Estimates for ideal, clean interfaces

[ML-estimated r2SCAN+rVV10] BAs(111)B (F-43m) with a Ca(111) (Fm-3m) overlayer (remark: this method failed a lab check: work of separation): work of separation per unit area = 2.15 J/m^2
[ML-estimated r2SCAN+rVV10] P-3m1 Sc2C(01-11) on Im-3m Mo(110): work of separation per unit area = 3.62 J/m^2
[ML-estimated r2SCAN+rVV10] Pd3S(001) (Cmcm) with a Nb3Ge(110) (Pm-3n) overlayer: work of separation per unit area = 4.94 J/m^2
[ML-estimated r2SCAN+rVV10] Sr2Nb5O9(001) (P4/mmm) with a Sn(110) (I41/amd) overlayer: work of separation per unit area = 1.07 J/m^2